According to an ML model of a dielectric-dependent hybrid with spin–orbit coupling, the junction between β-Ga<sub>0.75</sub>Al<sub>1.25</sub>O<sub>3</sub> and β-In<sub>0.25</sub>Al<sub>0.75</sub>GaO<sub>3</sub> (substrate: β-Al<sub>0.25</sub>Ga<sub>1.75</sub>O<sub>3</sub>(010)) (remark: this method failed a lab check) has a band offset VBM(β-Al<sub>1.25</sub>Ga<sub>0.75</sub>O<sub>3</sub>) − VBM(β-Al<sub>0.75</sub>In<sub>0.25</sub>GaO<sub>3</sub>) of -0.1 eV.
At the ML model of a dielectric-dependent hybrid with spin–orbit coupling level, CaZrO3/LaAl0.5Y0.5O3 on NdScO3(001) (remark: this method failed a lab check) shows a band offset VBM(CaZrO<sub>3</sub>) − VBM(LaAl<sub>0.5</sub>Y<sub>0.5</sub>O<sub>3</sub>) of -0.5 eV.
According to an ML model of a dielectric-dependent hybrid with spin–orbit coupling, the junction between β-AlGaO<sub>3</sub> and β-Ga<sub>1.25</sub>Al<sub>0.75</sub>O<sub>3</sub> (substrate: β-Al<sub>0.25</sub>Ga<sub>1.75</sub>O<sub>3</sub>(010)) (remark: this method failed a lab check) has a band offset VBM(β-AlGaO<sub>3</sub>) − VBM(β-Al<sub>0.75</sub>Ga<sub>1.25</sub>O<sub>3</sub>) of 0.0 eV.
At the ML model of a dielectric-dependent hybrid with spin–orbit coupling level, the junction between SrTi<sub>0.75</sub>Sn<sub>0.25</sub>O<sub>3</sub> and KTaO<sub>3</sub> (substrate: KTaO<sub>3</sub>(001)) (remark: this method failed a lab check) shows a band offset VBM(SrSn<sub>0.25</sub>Ti<sub>0.75</sub>O<sub>3</sub>) − VBM(KTaO<sub>3</sub>) of 0.2 eV.
According to an ML model of a dielectric-dependent hybrid with spin–orbit coupling, the junction between β-Ga<sub>0.5</sub>Al<sub>1.5</sub>O<sub>3</sub> and β-Ga<sub>2</sub>O<sub>3</sub> (substrate: β-Ga<sub>2</sub>O<sub>3</sub>(001)) (remark: this method failed a lab check) has a band offset VBM(β-Al<sub>1.5</sub>Ga<sub>0.5</sub>O<sub>3</sub>) − VBM(β-Ga<sub>2</sub>O<sub>3</sub>) of -0.3 eV.
According to an ML model of a dielectric-dependent hybrid with spin–orbit coupling, the junction between LaSc<sub>0.25</sub>Ga<sub>0.75</sub>O<sub>3</sub> and CaZrO<sub>3</sub> (substrate: LaAl<sub>0.75</sub>Ga<sub>0.25</sub>O<sub>3</sub>(001)) (remark: this method failed a lab check) has a band offset VBM(LaGa<sub>0.75</sub>Sc<sub>0.25</sub>O<sub>3</sub>) − VBM(CaZrO<sub>3</sub>) of 0.3 eV.
At the ML model of a dielectric-dependent hybrid with spin–orbit coupling level, the junction between β-AlGaO<sub>3</sub> and β-Al<sub>1.5</sub>In<sub>0.25</sub>Ga<sub>0.25</sub>O<sub>3</sub> (substrate: β-Al<sub>0.75</sub>Ga<sub>1.25</sub>O<sub>3</sub>(−201)) (remark: this method failed a lab check) shows a band offset VBM(β-AlGaO<sub>3</sub>) − VBM(β-Al<sub>1.5</sub>In<sub>0.25</sub>Ga<sub>0.25</sub>O<sub>3</sub>) of -0.1 eV.
At the ML model of a dielectric-dependent hybrid with spin–orbit coupling level, LaScO3/PbZr0.5Sn0.5O3 on Ba0.5Sr0.5HfO3(001) (remark: this method failed a lab check) shows a band offset VBM(LaScO<sub>3</sub>) − VBM(PbZr<sub>0.5</sub>Sn<sub>0.5</sub>O<sub>3</sub>) of -0.6 eV.
According to an ML model of a dielectric-dependent hybrid with spin–orbit coupling, the junction between AgNbO<sub>3</sub> and LaScO<sub>3</sub> (substrate: LaAlO<sub>3</sub>(001)) (remark: this method failed a lab check) has a band offset VBM(AgNbO<sub>3</sub>) − VBM(LaScO<sub>3</sub>) of 0.9 eV.
According to an ML model of a dielectric-dependent hybrid with spin–orbit coupling, the junction between Ag<sub>0.5</sub>K<sub>0.5</sub>TaO<sub>3</sub> and KNbO<sub>3</sub> (substrate: Sr<sub>0.5</sub>Pb<sub>0.5</sub>SnO<sub>3</sub>(001)) (remark: this method failed a lab check) has a band offset VBM(K<sub>0.5</sub>Ag<sub>0.5</sub>TaO<sub>3</sub>) − VBM(KNbO<sub>3</sub>) of 0.0 eV.
According to an ML model of a dielectric-dependent hybrid with spin–orbit coupling, the junction between β-Ga<sub>0.5</sub>Al<sub>1.5</sub>O<sub>3</sub> and β-Al<sub>0.25</sub>In<sub>0.25</sub>Ga<sub>1.5</sub>O<sub>3</sub> (substrate: β-Ga<sub>2</sub>O<sub>3</sub>(−201)) (remark: this method failed a lab check) has a band offset VBM(β-Al<sub>1.5</sub>Ga<sub>0.5</sub>O<sub>3</sub>) − VBM(β-Al<sub>0.25</sub>In<sub>0.25</sub>Ga<sub>1.5</sub>O<sub>3</sub>) of -0.5 eV.
According to an ML model of a dielectric-dependent hybrid with spin–orbit coupling, the junction between Bi<sub>0.5</sub>La<sub>0.5</sub>AlO<sub>3</sub> and NaSb<sub>0.5</sub>Ta<sub>0.5</sub>O<sub>3</sub> (substrate: SrGeO<sub>3</sub>(001)) (remark: this method failed a lab check) has a band offset VBM(La<sub>0.5</sub>Bi<sub>0.5</sub>AlO<sub>3</sub>) − VBM(NaTa<sub>0.5</sub>Sb<sub>0.5</sub>O<sub>3</sub>) of 1.0 eV.
At the ML model of a dielectric-dependent hybrid with spin–orbit coupling level, the junction between KNb<sub>0.5</sub>Ta<sub>0.5</sub>O<sub>3</sub> and PbTi<sub>0.5</sub>Sn<sub>0.5</sub>O<sub>3</sub> (substrate: BiGaO<sub>3</sub>(001)) (remark: this method failed a lab check) shows a band offset VBM(KTa<sub>0.5</sub>Nb<sub>0.5</sub>O<sub>3</sub>) − VBM(PbSn<sub>0.5</sub>Ti<sub>0.5</sub>O<sub>3</sub>) of -1.0 eV.
At the ML model of a dielectric-dependent hybrid with spin–orbit coupling level, the junction between β-Al<sub>0.25</sub>In<sub>0.25</sub>Ga<sub>1.5</sub>O<sub>3</sub> and β-Ga<sub>1.5</sub>Al<sub>0.5</sub>O<sub>3</sub> (substrate: β-In<sub>0.25</sub>Ga<sub>1.75</sub>O<sub>3</sub>(001)) (remark: this method failed a lab check) shows a band offset VBM(β-Al<sub>0.25</sub>In<sub>0.25</sub>Ga<sub>1.5</sub>O<sub>3</sub>) − VBM(β-Al<sub>0.5</sub>Ga<sub>1.5</sub>O<sub>3</sub>) of 0.0 eV.
According to an ML model of a dielectric-dependent hybrid with spin–orbit coupling, the junction between SrSn<sub>0.75</sub>Zr<sub>0.25</sub>O<sub>3</sub> and Ag<sub>0.5</sub>K<sub>0.5</sub>TaO<sub>3</sub> (substrate: Ba<sub>0.5</sub>Ca<sub>0.5</sub>Hf<sub>0.75</sub>Ge<sub>0.25</sub>O<sub>3</sub>(001)) (remark: this method failed a lab check) has a band offset VBM(SrZr<sub>0.25</sub>Sn<sub>0.75</sub>O<sub>3</sub>) − VBM(K<sub>0.5</sub>Ag<sub>0.5</sub>TaO<sub>3</sub>) of -0.8 eV.
At the ML model of a dielectric-dependent hybrid with spin–orbit coupling level, PbSnO3/KTaO3 on AgSbO3(001) (remark: this method failed a lab check) shows a band offset VBM(PbSnO<sub>3</sub>) − VBM(KTaO<sub>3</sub>) of 0.7 eV.
According to an ML model of a dielectric-dependent hybrid with spin–orbit coupling, the junction between β-Ga<sub>0.5</sub>Al<sub>1.5</sub>O<sub>3</sub> and β-AlGaO<sub>3</sub> (substrate: β-Ga<sub>2</sub>O<sub>3</sub>(−201)) (remark: this method failed a lab check) has a band offset VBM(β-Al<sub>1.5</sub>Ga<sub>0.5</sub>O<sub>3</sub>) − VBM(β-AlGaO<sub>3</sub>) of -0.2 eV.
At the ML model of a dielectric-dependent hybrid with spin–orbit coupling level, the junction between PbTi<sub>0.75</sub>Hf<sub>0.25</sub>O<sub>3</sub> and PbTiO<sub>3</sub> (substrate: SrZr<sub>0.25</sub>Sn<sub>0.75</sub>O<sub>3</sub>(001)) (remark: this method failed a lab check) shows a band offset VBM(PbHf<sub>0.25</sub>Ti<sub>0.75</sub>O<sub>3</sub>) − VBM(PbTiO<sub>3</sub>) of -0.1 eV.
At the ML model of a dielectric-dependent hybrid with spin–orbit coupling level, the junction between PbTi<sub>0.25</sub>Zr<sub>0.75</sub>O<sub>3</sub> and KNbO<sub>3</sub> (substrate: LaYO<sub>3</sub>(001)) (remark: this method failed a lab check) shows a band offset VBM(PbZr<sub>0.75</sub>Ti<sub>0.25</sub>O<sub>3</sub>) − VBM(KNbO<sub>3</sub>) of 0.4 eV.
At the ML model of a dielectric-dependent hybrid with spin–orbit coupling level, the junction between Pb<sub>0.5</sub>Sr<sub>0.5</sub>TiO<sub>3</sub> and LaY<sub>0.75</sub>Sc<sub>0.25</sub>O<sub>3</sub> (substrate: PbHfO<sub>3</sub>(001)) (remark: this method failed a lab check) shows a band offset VBM(Sr<sub>0.5</sub>Pb<sub>0.5</sub>TiO<sub>3</sub>) − VBM(LaSc<sub>0.25</sub>Y<sub>0.75</sub>O<sub>3</sub>) of 1.0 eV.
At the ML model of a dielectric-dependent hybrid with spin–orbit coupling level, the junction between LaY<sub>0.5</sub>Al<sub>0.5</sub>O<sub>3</sub> and BaSnO<sub>3</sub> (substrate: PbSn<sub>0.5</sub>Ti<sub>0.5</sub>O<sub>3</sub>(001)) (remark: this method failed a lab check) shows a band offset VBM(LaAl<sub>0.5</sub>Y<sub>0.5</sub>O<sub>3</sub>) − VBM(BaSnO<sub>3</sub>) of 0.6 eV.
At the ML model of a dielectric-dependent hybrid with spin–orbit coupling level, the junction between Ba<sub>0.5</sub>Sr<sub>0.5</sub>Zr<sub>0.25</sub>Ge<sub>0.75</sub>O<sub>3</sub> and LaScO<sub>3</sub> (substrate: PrScO<sub>3</sub>(001)) (remark: this method failed a lab check) shows a band offset VBM(Ba<sub>0.5</sub>Sr<sub>0.5</sub>Zr<sub>0.25</sub>Ge<sub>0.75</sub>O<sub>3</sub>) − VBM(LaScO<sub>3</sub>) of 0.0 eV.
According to an ML model of a dielectric-dependent hybrid with spin–orbit coupling, the junction between BaTiO<sub>3</sub> and KSb<sub>0.5</sub>Nb<sub>0.5</sub>O<sub>3</sub> (substrate: SrTiO<sub>3</sub>(001)) (remark: this method failed a lab check) has a band offset VBM(BaTiO<sub>3</sub>) − VBM(KNb<sub>0.5</sub>Sb<sub>0.5</sub>O<sub>3</sub>) of 0.8 eV.
At the ML model of a dielectric-dependent hybrid with spin–orbit coupling level, the junction between β-Ga<sub>1.75</sub>In<sub>0.25</sub>O<sub>3</sub> and β-AlGa<sub>0.5</sub>In<sub>0.5</sub>O<sub>3</sub> (substrate: β-Al<sub>1.25</sub>In<sub>0.5</sub>Ga<sub>0.25</sub>O<sub>3</sub>(−201)) (remark: this method failed a lab check) shows a band offset VBM(β-In<sub>0.25</sub>Ga<sub>1.75</sub>O<sub>3</sub>) − VBM(β-AlIn<sub>0.5</sub>Ga<sub>0.5</sub>O<sub>3</sub>) of -0.1 eV.
According to an ML model of a dielectric-dependent hybrid with spin–orbit coupling, the junction between β-Ga<sub>0.75</sub>Al<sub>1.25</sub>O<sub>3</sub> and β-Al<sub>0.75</sub>In<sub>0.5</sub>Ga<sub>0.75</sub>O<sub>3</sub> (substrate: β-Ga<sub>2</sub>O<sub>3</sub>(001)) (remark: this method failed a lab check) has a band offset VBM(β-Al<sub>1.25</sub>Ga<sub>0.75</sub>O<sub>3</sub>) − VBM(β-Al<sub>0.75</sub>In<sub>0.5</sub>Ga<sub>0.75</sub>O<sub>3</sub>) of -0.3 eV.
According to an ML model of a dielectric-dependent hybrid with spin–orbit coupling, the junction between SrSnO<sub>3</sub> and Ca<sub>0.5</sub>Sr<sub>0.5</sub>HfO<sub>3</sub> (substrate: PbHfO<sub>3</sub>(001)) (remark: this method failed a lab check) has a band offset VBM(SrSnO<sub>3</sub>) − VBM(Sr<sub>0.5</sub>Ca<sub>0.5</sub>HfO<sub>3</sub>) of -0.1 eV.
According to an ML model of a dielectric-dependent hybrid with spin–orbit coupling, the junction between KNb<sub>0.75</sub>Ta<sub>0.25</sub>O<sub>3</sub> and Sr<sub>0.5</sub>Ca<sub>0.5</sub>Zr<sub>0.5</sub>Hf<sub>0.5</sub>O<sub>3</sub> (substrate: LaGaO<sub>3</sub>(001)) (remark: this method failed a lab check) has a band offset VBM(KTa<sub>0.25</sub>Nb<sub>0.75</sub>O<sub>3</sub>) − VBM(Sr<sub>0.5</sub>Ca<sub>0.5</sub>Zr<sub>0.5</sub>Hf<sub>0.5</sub>O<sub>3</sub>) of 0.3 eV.
At the ML model of a dielectric-dependent hybrid with spin–orbit coupling level, the junction between β-Al<sub>1.25</sub>In<sub>0.25</sub>Ga<sub>0.5</sub>O<sub>3</sub> and β-Al<sub>1.5</sub>In<sub>0.25</sub>Ga<sub>0.25</sub>O<sub>3</sub> (substrate: β-Al<sub>0.25</sub>Ga<sub>1.75</sub>O<sub>3</sub>(−201)) (remark: this method failed a lab check) shows a band offset VBM(β-Al<sub>1.25</sub>In<sub>0.25</sub>Ga<sub>0.5</sub>O<sub>3</sub>) − VBM(β-Al<sub>1.5</sub>In<sub>0.25</sub>Ga<sub>0.25</sub>O<sub>3</sub>) of 0.1 eV.
At the ML model of a dielectric-dependent hybrid with spin–orbit coupling level, YScO3/LaSc0.25Lu0.75O3 on KTaO3(001) (remark: this method failed a lab check) shows a band offset VBM(YScO<sub>3</sub>) − VBM(LaSc<sub>0.25</sub>Lu<sub>0.75</sub>O<sub>3</sub>) of -0.4 eV.
According to an ML model of a dielectric-dependent hybrid with spin–orbit coupling, β-AlIn0.25Ga0.75O3/β-AlGaO3 on β-Ga2O3(−201) (remark: this method failed a lab check) has a band offset VBM(β-AlIn<sub>0.25</sub>Ga<sub>0.75</sub>O<sub>3</sub>) − VBM(β-AlGaO<sub>3</sub>) of 0.1 eV.
According to an ML model of a dielectric-dependent hybrid with spin–orbit coupling, the junction between NaSb<sub>0.75</sub>Ta<sub>0.25</sub>O<sub>3</sub> and LaLu<sub>0.25</sub>Al<sub>0.75</sub>O<sub>3</sub> (substrate: Ba<sub>0.5</sub>Sr<sub>0.5</sub>Sn<sub>0.25</sub>Ti<sub>0.75</sub>O<sub>3</sub>(001)) (remark: this method failed a lab check) has a band offset VBM(NaTa<sub>0.25</sub>Sb<sub>0.75</sub>O<sub>3</sub>) − VBM(LaAl<sub>0.75</sub>Lu<sub>0.25</sub>O<sub>3</sub>) of -0.8 eV.
According to an ML model of a dielectric-dependent hybrid with spin–orbit coupling, SrZr0.75Hf0.25O3/KTa0.5Sb0.5O3 on PbSnO3(001) (remark: this method failed a lab check) has a band offset VBM(SrZr<sub>0.75</sub>Hf<sub>0.25</sub>O<sub>3</sub>) − VBM(KTa<sub>0.5</sub>Sb<sub>0.5</sub>O<sub>3</sub>) of -0.1 eV.